Formula	Symmetry	Method	Longitudinal speed of sound [km/s]
orthorhombic Ca2CuZn	Amm2	ML-r2SCAN	4.1
monoclinic LiCu3Ru2O6	C2/m	ML-r2SCAN	5.6
trigonal EuPdGeN	P-3m1	ML-r2SCAN	4.3
hexagonal RhZnGe	P-6m2	ML-r2SCAN	4.9
LaMgAuTe3	P21/m	ML-r2SCAN+rVV10	3.2
orthorhombic Sc4HfSb5	Immm	ML-r2SCAN	4.6
monoclinic TiPtCu2	P21/m	ML-r2SCAN	4.8
monoclinic La3YInSn3Te8	Cm	ML-r2SCAN	3.3
cubic La3Fe2Al3O12	Ia-3d	ML-r2SCAN	7.2
TiPt3Al2	Pmmm	ML-r2SCAN	4.9
monoclinic LiAc2RuO6	P21/c	ML-r2SCAN	4.8
triclinic Sr4Ge5Te4Se5	P-1	ML-r2SCAN+rVV10	3.4
orthorhombic CrIn3Co8Cu24	C222	ML-r2SCAN	5.0
monoclinic AgFe(SO4)2	C2/m	ML-r2SCAN+U	4.6
tetragonal CaPd5P	P4/mmm	ML-r2SCAN	4.8
tetragonal ScZnGa2	P4/mmm	ML-r2SCAN	5.3